Output of a DFT surrogate for materials that may not exist.

a-SiO<sub>2</sub>-Y<sub>2</sub>O<sub>3</sub>-Ta<sub>2</sub>O<sub>5</sub>-Al<sub>2</sub>O<sub>3</sub> (17.9 mol% Y<sub>2</sub>O<sub>3</sub>, 15.9 mol% Ta<sub>2</sub>O<sub>5</sub> and 4.1 mol% Al<sub>2</sub>O<sub>3</sub>, balance SiO<sub>2</sub>) was studied in ML-r2SCAN meta-GGA (remark: a learned potential made the glass), where its formation energy equals -3.16 eV/atom.